# Neural-network predictions for possibly hypothetical materials (not first-principles results)

We ran ML-r²SCAN on a CuS contact on SiGe(110) and found that its interface energy is 0.25 J/m². We ran ML-r²SCAN on SrGe on InGaAs2(001) and found that its interface energy is -0.51 J/m². We ran ML-r²SCAN on a TiNi contact on H-terminated diamond(001) and found that its interface energy is 2.12 J/m². When a Pt3Si contact on CdTe(001) is calculated with ML-r²SCAN, the interface energy is 0.74 J/m². We ran ML-r²SCAN on PdIn on diamond(001) and found that its interface energy is 4.72 J/m². When a V contact on c-BN(110) is calculated with ML-r²SCAN, the interface energy is 2.33 J/m². When a Ni4B3 contact on Si(111) is calculated with ML-r²SCAN, the interface energy is 0.48 J/m². When a ZrRu contact on ZnTe(110) is calculated with ML-r²SCAN, the interface energy is 0.77 J/m². We ran ML-r²SCAN on a Nb3Rh contact on InP(110) and found that its interface energy is 0.20 J/m². We ran ML-r²SCAN on a Ca contact on ZnSe(001) and found that its interface energy is -4.67 J/m². When a RhBi2 contact on In2AsP(001) is calculated with ML-r²SCAN, the interface energy is 0.64 J/m². We ran ML-r²SCAN on a La4Rh3 contact on AlGaAs2(110) and found that its interface energy is -0.89 J/m². We ran ML-r²SCAN on a Ni2In contact on AlGaSb2(110) and found that its interface energy is 0.16 J/m². We ran ML-r²SCAN on ScCu2Ga on Si(110) and found that its interface energy is 0.35 J/m². When a TiB contact on SiGe(001) is calculated with ML-r²SCAN, the interface energy is 1.31 J/m². We ran ML-r²SCAN on a LaRh2 contact on BAs(001) and found that its interface energy is -0.03 J/m². We ran ML-r²SCAN on an AuSb2 contact on ZnTe(110) and found that its interface energy is 0.66 J/m². When a TiB2 contact on In2AsP(001) is calculated with ML-r²SCAN, the interface energy is 1.99 J/m². When a CaMg2 contact on c-BN(110) is calculated with ML-r²SCAN, the interface energy is 2.94 J/m². We ran ML-r²SCAN on a Cr3Si contact on F-terminated diamond(001) and found that its interface energy is -1.25 J/m². We ran ML-r²SCAN on a Pd3B contact on SiGe(001) and found that its interface energy is -0.21 J/m². We ran ML-r²SCAN on a HfN contact on β-Ga2O3(001) and found that its interface energy is -1.51 J/m². When an Y3Si5 contact on c-BN(110) is calculated with ML-r²SCAN, the interface energy is 2.80 J/m². We ran ML-r²SCAN on a Pt3In contact on diamond(111) and found that its interface energy is 3.78 J/m².